ML-r2SCAN gives NbTmO$_4$ in Pnna a distance to the next valence band of 0.01 eV.

ML-r2SCAN+rVV10 predicts that B$_{10}$H$_4$N$_2$S$_2$ in P$\bar{1}$ has a distance to the next valence band of 0.19 eV.

ML-r2SCAN gives TiSnGe2Se6 in R3 a distance to the next valence band of 0.44 eV.

ML-r2SCAN+rVV10 predicts that Mn2SbSeIBr6 in #146 has a distance to the next valence band of 0.07 eV.

ML-r2SCAN+rVV10 predicts that Sc$_2$S$_5$ in C2/c has a distance to the next valence band of 0.10 eV.

ML-r2SCAN+rVV10 gives CuAsS2 in Pnma a distance to the next valence band of 0.00 eV.

ML-r2SCAN+rVV10 predicts that K2Sc2NpS6 in C2/m has a distance to the next valence band of 0.01 eV.

ML-r2SCAN+rVV10 predicts that Ba$_2$ZrHgS$_5$ in Cmc2$_1$ has a distance to the next valence band of 0.06 eV.